Properties predicted by machine learning:

| Formula | Method | Remark | Electron barrier [eV] |
|---|---|---|---|
| a-Ti0.9La0.1O1.95/4H-SiC insulator-semiconductor interface | ML-r²SCAN with hybrid band edges | a learned potential made the glass; this method failed a lab check | -0.40 |
| amorphous Mg0.6Hf0.4O1.4 on 4H-SiC | ML-r²SCAN with hybrid band edges | a learned potential made the glass; this method failed a lab check | 0.53 |
| a-Al0.6Zr0.4O1.03N0.44/GaN insulator-semiconductor interface | ML-r²SCAN with hybrid band edges | a learned potential made the glass; this method failed a lab check | 1.33 |
| amorphous Zr0.9Al0.1O1.95 on Si | ML-r²SCAN with hybrid band edges | a learned potential made the glass; this method failed a lab check | 1.16 |
| a-Be0.7Y0.3O1.15/InP insulator-semiconductor interface | ML-r²SCAN with hybrid band edges | a learned potential made the glass; this method failed a lab check | 3.19 |
| amorphous La0.9Mg0.1O1.45 on Si | ML-r²SCAN with hybrid band edges | a learned potential made the glass; this method failed a lab check | 1.83 |
| a-Lu0.7B0.3O0.91N0.39/4H-SiC insulator-semiconductor interface | ML-r²SCAN with hybrid band edges | a learned potential made the glass; this method failed a lab check | 0.39 |
| a-Y0.8Zn0.2O1.4/GaN insulator-semiconductor interface | ML-r²SCAN with hybrid band edges | a learned potential made the glass; this method failed a lab check | 1.02 |
| amorphous Tb0.5Tm0.5O1.09N0.27 on 4H-SiC | ML-r²SCAN with hybrid band edges | a learned potential made the glass; this method failed a lab check; 4f levels left out | -0.14 |
| a-La0.7Zr0.3O1.65/4H-SiC insulator-semiconductor interface | ML-r²SCAN with hybrid band edges | a learned potential made the glass; this method failed a lab check | 0.29 |
| amorphous Sr0.6Ba0.4O1 on GaN | ML-r²SCAN with hybrid band edges | a learned potential made the glass; this method failed a lab check | 0.82 |
| a-B0.8Ta0.2O1.7/Ge insulator-semiconductor interface | ML-r²SCAN with hybrid band edges | a learned potential made the glass; this method failed a lab check | 2.79 |